# Neural-network predictions (not calculations)

Compound, Symmetry, System, Functional, Remark, Result
SiO2, P42/mnm, "O vacancy, in the growth that favours it most", ML-r²SCAN with HSE06 band edges, further charges may be stable, formation energy with Fermi level in mid gap 2.43 eV
LaMg3Bi3, "R-3, rhombohedral", "Al at the Mg position, growth conditions giving the lowest defect formation energy", ML-r²SCAN+rVV10 with HSE06 band edges, further charges may be stable, formation energy with Fermi level in mid gap 0.62 eV
ordered Sc0.25Ga0.75N, "Cm, monoclinic", Na interstitial, "an ML model of the study of a defect (r²SCAN, against HSE06's band edges)", further charges may be stable, "defect's formation energy in mid-gap, under the growth that favours it 2.08 eV"
Li4Ta3NbO12, "R3, rhombohedral", "W at the Nb position, growth conditions giving the lowest defect formation energy", ML-r²SCAN with HSE06 band edges, further charges may be stable, formation energy with Fermi level in mid gap -1.41 eV